Properties predicted by machine learning

[ML-r2SCAN] RbSb(PO4)2 (R-3), Rb and Sb on each other's sites, charge: 0: energy to exchange two nearby atoms = 7.37 eV
[ML-r2SCAN] Y2PtGa3 (Fmmm), Ga and Pt on each other's sites, charge: 0: energy to exchange two nearby atoms = 0.61 eV
[ML-r2SCAN] Ru₂Nb₂Hf₄O₁₅ (Pm), O/Nb site exchange, charge: 0: energy to exchange two nearby atoms = 7.35 eV
[ML-r²SCAN+rVV10] Ra3As2Se (Pbam), Ra and As on each other's sites, charge: 0: energy to exchange two nearby atoms = 4.42 eV
[ML-r2SCAN] Ti8Nb12N10O3 (P2/c), O and N on each other's sites, charge: 0: energy to exchange two nearby atoms = -0.11 eV
[ML-r2SCAN] Ag₃Mg₂Sc₃ (Immm), Ag/Mg site exchange, charge: 0: energy to exchange two nearby atoms = 0.14 eV
[ML-r²SCAN+rVV10] Mg₃Sr₂S₅ (I4/mmm), Sr/S site exchange, charge: 0: energy to exchange two nearby atoms = 7.62 eV
[ML-r2SCAN] SrZrO3 (Pnma), Sr and Zr on each other's sites, charge: 0: energy to exchange two nearby atoms = 3.70 eV
[ML-r2SCAN] HgMgSeO (R3m), Mg/Hg site exchange, charge: 0: energy to exchange two nearby atoms = 1.31 eV
[ML-r2SCAN] Zn₃Ge₃N₄ (P2₁), Zn/Ge site exchange, charge: 0: energy to exchange two nearby atoms = 0.71 eV
[ML-r2SCAN] Cu5GeAs2O12 (Pnma), O and Ge on each other's sites, charge: 0: energy to exchange two nearby atoms = 7.89 eV
[ML-r2SCAN] Al₅Ni₆ (C2/m), Ni/Al site exchange, charge: 0: energy to exchange two nearby atoms = 1.35 eV